Predictions of a model fitted to DFT for materials that may not exist (not calculations).

[ML-HSE06 + SOC] Ge/Si1−xGex (x = 0.9375) heterostructure, (001) orientation, at the in-plane lattice constant of In0.875Al0.125P (remark: this method failed a lab check): hole barrier from the first layer into the second = 0.0 eV
[ML-HSE06 + SOC] AlxGa1−xAs (x = 0.625)/Si1−xGex (x = 0.71875) heterostructure, (110) orientation, at the in-plane lattice constant of Ge (remark: this method failed a lab check): hole barrier from the first layer into the second = -0.8 eV
[ML-HSE06 + SOC] In0.8125Ga0.1875As0.875Sb0.125/In0.5625Al0.4375As0.4375Sb0.5625 heterostructure, (001) orientation, at the in-plane lattice constant of GaAs0.0625Sb0.9375 (remark: this method failed a lab check): hole barrier from the first layer into the second = -0.1 eV
[ML-HSE06 + SOC] ZnxCd1−xSe (x = 0.125)/Al0.5Ga0.5As0.25Sb0.75 heterostructure, (001) orientation, at the in-plane lattice constant of Zn0.25Cd0.75Se (remark: this method failed a lab check): hole barrier from the first layer into the second = -1.2 eV
[ML-HSE06 + SOC] In0.3125Al0.6875As0.375Sb0.625/InxGa1−xSb (x = 0.125) heterostructure, (110) orientation, at the in-plane lattice constant of GaSb (remark: this method failed a lab check): hole barrier from the first layer into the second = -0.5 eV
[ML-HSE06 + SOC] In0.9375Ga0.0625As0.9375Sb0.0625/Al0.0625Ga0.9375As0.625Sb0.375 on AlSb(001) (remark: this method failed a lab check): hole barrier from the first layer into the second = -0.4 eV
[ML-HSE06 + SOC] Si0.125Ge0.875/Si0.375Ge0.625 on Si(110) (remark: this method failed a lab check): hole barrier from the first layer into the second = 0.3 eV
[ML-HSE06 + SOC] GaAs1−xSbx (x = 0.6875)/AlAs1−xSbx (x = 0.4375) heterostructure, (001) orientation, at the in-plane lattice constant of InAs (remark: this method failed a lab check): hole barrier from the first layer into the second = 0.6 eV
[ML-HSE06 + SOC] InxAl1−xP (x = 0.875)/GaAs heterostructure, (001) orientation, at the in-plane lattice constant of GaAs (remark: this method failed a lab check): hole barrier from the first layer into the second = -0.4 eV
[ML-HSE06 + SOC] GaAs1−xPx (x = 0.875)/AlP heterostructure, (001) orientation, at the in-plane lattice constant of GaAs0.125P0.875 (remark: this method failed a lab check): hole barrier from the first layer into the second = 0.7 eV
[ML-HSE06 + SOC] InP0.6875Sb0.3125/In0.3125Ga0.6875As0.25Sb0.75 on AlSb(001) (remark: this method failed a lab check): hole barrier from the first layer into the second = -0.3 eV
[ML-HSE06 + SOC] InxAl1−xN (x = 0.25)/In0.1875Al0.375Ga0.4375N heterostructure, (0001) orientation, at the in-plane lattice constant of InN (remark: this method failed a lab check): hole barrier from the first layer into the second = -0.1 eV
[ML-HSE06 + SOC] Al0.6875Ga0.3125As0.875Sb0.125/ZnS0.125Se0.625Te0.25 on Ge(110) (remark: this method failed a lab check): hole barrier from the first layer into the second = 0.5 eV
[ML-HSE06 + SOC] AlxGa1−xAs (x = 0.125)/Ge1−xSnx (x = 0.0625) heterostructure, (001) orientation, at the in-plane lattice constant of GaAs (remark: this method failed a lab check): hole barrier from the first layer into the second = -0.8 eV
[ML-HSE06 + SOC] GaP0.375Sb0.625/GaAs on ZnSe(110) (remark: this method failed a lab check): hole barrier from the first layer into the second = 0.6 eV
[ML-HSE06 + SOC] In0.0625Al0.5625Ga0.375N/In0.0625Al0.25Ga0.6875N heterostructure, (0001) orientation, at the in-plane lattice constant of GaN (remark: this method failed a lab check): hole barrier from the first layer into the second = -0.2 eV
[ML-HSE06 + SOC] AlAs/In0.3125Al0.375Ga0.3125As0.8125P0.1875 heterostructure, (001) orientation, at the in-plane lattice constant of GaAs (remark: this method failed a lab check): hole barrier from the first layer into the second = -0.4 eV
[ML-HSE06 + SOC] GaAs0.375P0.625/AlAs0.4375P0.5625 on GaP(001) (remark: this method failed a lab check): hole barrier from the first layer into the second = 0.6 eV
[ML-HSE06 + SOC] InAs0.625P0.375/Al0.75Ga0.25Sb on InAs(001) (remark: this method failed a lab check): hole barrier from the first layer into the second = -0.4 eV
[ML-HSE06 + SOC] Ge1−xSnx (x = 0.0625)/AlxGa1−xAs (x = 0.75) heterostructure, (110) orientation, at the in-plane lattice constant of Ge (remark: this method failed a lab check): hole barrier from the first layer into the second = 1.2 eV
[ML-HSE06 + SOC] AlAs1−xPx (x = 0.8125)/AlAs heterostructure, (110) orientation, at the in-plane lattice constant of Ge (remark: this method failed a lab check): hole barrier from the first layer into the second = -0.3 eV
[ML-HSE06 + SOC] Al0.625Ga0.375As0.875Sb0.125/GaAs1−xSbx (x = 0.6875) heterostructure, (001) orientation, at the in-plane lattice constant of GaAs (remark: this method failed a lab check): hole barrier from the first layer into the second = -1.0 eV
[ML-HSE06 + SOC] InxGa1−xAs (x = 0.4375)/In0.625Al0.375As0.8125Sb0.1875 heterostructure, (001) orientation, at the in-plane lattice constant of GaAs (remark: this method failed a lab check): hole barrier from the first layer into the second = -0.2 eV
[ML-HSE06 + SOC] Si0.0625Ge0.84375Sn0.09375/AlxGa1−xAs (x = 0.5) heterostructure, (001) orientation, at the in-plane lattice constant of GaAs (remark: this method failed a lab check): hole barrier from the first layer into the second = 1.0 eV